Approximate values from a learned model for possibly hypothetical materials (not calculations)

Calculations on MnClF (space group P21/m) with ML-r2SCAN+U+rVV10 yield a mean electron effective mass of 0.58 electron masses.